crystal & symmetry & case & theory & remark & result \\
\hline
ZrFe₇Ni₆B₃P & No. 123 & - & ML-PBEsol & - & electrical resistivity at 300 K 60 uOhm cm \\
cobalt monoantimonide & No. 62 & (011) surface & ML-RPBE & - & C adsorption energy (RPBE) 3.1 eV \\
LaBi₁₁W₄Te₄O₄₂ & No. 1 & - & ML-HSE06 & - & estimated energy band gap 3.2 eV \\
intermetallic RuAl₁₂ & No. 204 & (211) surface & ML-r2SCAN & - & vacuum work function 4.2 eV \\
intermetallic YCu₃Au₂ & No. 15 & - & ML-r2SCAN & - & plasma energy 4.4 eV \\
Mg₂ThSi₈O₂₀ & No. 97 & Th antisite on the Mg site, in the growth regime where the defect forms most readily & ML-r2SCAN with HSE06 band edges & further charges may be stable & defect formation energy at mid-gap 0.7 eV \\
gallium aluminum vanadium oxide (Ga₂AlV₃O₁₂) & No. 12 & - & ML-r2SCAN+U & - & estimated energy band gap 2.2 eV \\
palladium germanide (Pd₂Ge₅) & No. 15 & (20-1) surface & ML-LDA & - & vacuum work function 4.7 eV \\
β-Al1.25In0.5Ga0.25O3/β-Al0.25In0.25Ga1.5O3 on β-AlIn0.25Ga0.75O3(−201) & - & - & an ML model of a dielectric-dependent hybrid + spin-orbit coupling & this method failed a lab check & conduction band offset E_c(β-Al₀.₂₅In₀.₂₅Ga₁.₅O₃) − E_c(β-Al₁.₂₅In₀.₅Ga₀.₂₅O₃) -0.5 eV \\
amorphous Zn47C21Sb11Te21 & - & - & ML-r2SCAN & a learned potential made the glass & static dielectric constant 19 \\
non-crystalline zinc scandium germanium oxide (Sc/(Zn+Sc+Ge) = 0.28, Ge/(Zn+Sc+Ge) = 0.24) & - & - & ML-r2SCAN+rVV10 & a learned potential made the glass & density 4.8 g cm⁻³ \\
Ho2AlGe2 & Immm & (103) surface & ML-LDA & - & vacuum work function 4.0 eV \\